compound; symmetry; system; functional; remark; result
intermetallic In2IrCu(111) surface; Pnma, no. 62; -; ML-DFT-r2SCAN; -; vacuum work function 4.23 eV
intermetallic La8Co8Pt15Rh9; P-3m1, no. 164; -; ML-DFT-r2SCAN; -; estimated energy band gap 0.00 eV
I41/amd Sn(101) on Fm-3m Li3Sb(111); -; -; ML-r2SCAN+rVV10; this method failed a lab check; work of separation 0.81 J/m^2
intermetallic Y4Co3Ga; Amm2, no. 38; -; ML-DFT-r2SCAN; -; bare plasma frequency ω_pl 1.81 eV
CaTeSe3(110) surface; Pnma, no. 62; -; ML-r2SCAN+rVV10; -; surface energy σ 0.38 J/m^2
Lu6CrO12; R-3; -; ML-DFT-HSE06; -; estimated energy band gap 1.37 eV
Al7Fe7P4PdW7; P42/n, no. 86; -; ML-DFT-r2SCAN; -; estimated energy band gap 0.00 eV
Pnma TiSi(001)/P3221 SiO2(10-10); -; -; ML-r2SCAN+rVV10; this method failed a lab check; work of separation 2.45 J/m^2
Ra2TiSe2O2; I4/mmm; at 300 K; ML-r2SCAN+rVV10; -; lattice thermal conductivity κ_pure of isotopically pure material 3.9 W/(m K)
Fm-3m Rh(110)/I-4 Cu2ZnSnSe4(100) contact; -; -; ML-r2SCAN+rVV10 with HSE06 band edges; this method failed a lab check; E_c − E_F at the interface 0.27 eV
SbO(PO4); P212121, no. 19; -; ML-r2SCAN+rVV10; -; electron effective mass 0.52 m0
TlRh2O4 (thallium rhodium oxide); R-3m, no. 166; -; ML-DFT-r2SCAN; -; resistivity ρ at 300 K 64 μΩ·cm